Estimates, from a fitted model

Columns: ML-estimated formation enthalpy [eV per atom]; ML-estimated room-temperature thermal conductivity [W/(m K)]
N1 Sr4 is -0.40, 23.5
Tm3 Zn1 is -0.24, 10.5
Ge1 O22 P4 Sr6 W2 is -2.92, 1.65
Ba0.5Sr0.5Ti0.75Zr0.25O3 is -3.48, 2.34
Cu2 O4 Ti1 is -1.87, 3.55
Rb0.1Cs2.9Mg2Cl7 is -2.33, 0.74
Ta6InP11 is -0.66, 4.16
HfAl1.19Zn1.81 is -0.42, 44.0